Surrogate-model predictions

| compound | method | remark | result |
|---|---|---|---|
| IrO2 (100) on top of RuAl2 (111) | estimated r²SCAN+rVV10 | this method failed a lab check: work of separation | work of interfacial separation 3.58 J/m2 |
| interface between Ni (001) and TaSi2 (0001) | estimated r²SCAN+rVV10 | this method has passed no lab check, and failed one on pairs that react | work of separation (WoS) 5.15 J/m2 |
| Zr2Ni (101) on top of CuRhO2 (01-12) | estimated r²SCAN+rVV10 | this method failed a lab check: work of separation | work of interfacial separation 3.95 J/m2 |
| IrO2 (100) on top of AuI (001) | estimated r²SCAN+rVV10 | this method failed a lab check: work of separation | work of interfacial separation 0.45 J/m2 |
| MgCu2 (111) on top of La2BiO2 (101) | estimated r²SCAN+rVV10 | - | work of interfacial separation 1.55 J/m2 |
| PdSb2 (100) on top of NiSi2 (111) | estimated r²SCAN+rVV10 | - | work of interfacial separation 1.32 J/m2 |
| interface between K (110) and Ti-terminated Ti5Si3 (0001) | estimated r²SCAN+rVV10 | this method has passed no lab check, and failed one on pairs that react | work of separation (WoS) 0.83 J/m2 |
| Pd4S (001) on top of LiPb (01-12) | estimated r²SCAN+rVV10 | - | work of interfacial separation 2.41 J/m2 |